Formula  Symmetry  Functional  Result
Ba4N2O10SeZr3  C2/m, #12  ML-DFT-r2SCAN  ε_elec from r2SCAN 4.77
CdVO3I  Pnma  ML-DFT-r2SCAN  optical permittivity ε_opt 4.67